Predictions of a model fitted to DFT for possibly hypothetical materials (not first-principles results).

| formula | space group | theory | result |
|---|---|---|---|
| BaSrY2B2Se8 | P-1 | ML-hybrid DFT (HSE06) | ε_inf 5.61 |
| Pd3InSb8 | Pnma | ML-r²SCAN+rVV10 | formation energy -0.23 eV per atom |